Estimated by a model fitted to DFT

formula  space group  system  method  remark  result
low quartz (silicon(IV) oxide)  -  copper interstitial next to the oxygen self-interstitial  ML-predicted hybrid DFT (HSE06)  shallow levels aren't counted  (-/3-) transition level below the conduction band 0.1 eV
GaN (gallium mononitride)  -  substitutional germanium on the gallium site next to a carbon interstitial  ML-estimated hybrid DFT (HSE06)  shallow levels aren't counted  (3+/2+) triple donor level above the valence band 0.58 eV
molybdenite (moly disulfide)  P6_3/mmc  substitutional fluorine on the sulfur site next to substitutional hafnium on the molybdenum site  ML-estimated hybrid DFT (HSE06)  shallow levels aren't counted  (-/2-) double acceptor level below the conduction band 0.05 eV
Sc2O3  Ia-3  S migration by the vacancy mechanism, bixbyite, on O's site, paired with a vacancy of O, charge 0  ML-estimated DFT (r2SCAN)  -  migration barrier 3.05 eV
AlN (aluminium nitride)  -  substitutional tungsten on the aluminum site next to substitutional tungsten on the aluminum site  ML-estimated hybrid DFT (HSE06)  -  binding energy of the complex for W_Al²⁺ + W_Al²⁺ → (W_Al–W_Al)⁴⁺ (energy cost of separating the pair) -1.58 eV
ferroelectric orthorhombic hafnium(IV) oxide  -  substitutional arsenic on the hafnium site next to an oxygen vacancy  ML-hybrid DFT (HSE06)  shallow levels aren't counted  (3+/+) transition level above the valence band 2.84 eV
Si2N2O (disilicon dinitride oxide)  Cmc2_1  substitutional aluminum on the silicon site next to substitutional iron on the silicon site  ML-hybrid DFT (HSE06)  -  binding energy of the complex for Al_Si⁻ + Fe_Si⁻ → (Al_Si–Fe_Si)²⁻ (energy cost of separating the pair) -0.65 eV
Cu2O  Pn-3m  Te on O's site next to a vacancy of O  surrogate hybrid DFT (HSE06)  shallow levels aren't counted  (+/0) donor level above the valence band 0.36 eV
3C-carborundum  F-43m  diffusion of the Ti_Si-V_Si complex, charge state -1  ML-DFT (r2SCAN)  -  migration barrier 4.14 eV
GaAs (gallium monoarsenide)  -  substitutional iron on the gallium site next to substitutional titanium on the gallium site  surrogate hybrid DFT (HSE06)  shallow levels aren't counted  (0/-) acceptor level above the valence band 0.94 eV
InP  F-43m  W migration by the interstitial mechanism, zinc-blende, charge +1  ML-DFT (r2SCAN)  -  migration barrier 1.09 eV
h-boron nitride  -  substitutional tantalum on the boron site next to a boron vacancy  estimated hybrid DFT (HSE06)  -  binding energy of the complex for Ta_B²⁺ + V_B⁰ → (Ta_B–V_B)²⁺ (energy cost of separating the pair) 2.82 eV